At the ML-r²SCAN level, hydrogen in copper at 500 K shows a free energy of grain boundary segregation of -0.22 eV.
At the ML-r²SCAN level, an Os3Sr gate on a-Al2O3 (remark: a learned potential made the glass; this method failed a lab check) shows an eWF of 3.30 eV.
At the ML-r²SCAN level, amorphous Si69Ta24Sr7 oxynitride with 20% N (remark: a learned potential made the glass) shows a formation energy per atom (ΔEf) of -2.50 eV per atom.
At the ML-r²SCAN+U level, La2Mo2O7 (#2) shows a direction-averaged coefficient of linear thermal expansion (CLTE) at room temperature of 7.6 ppm/°C.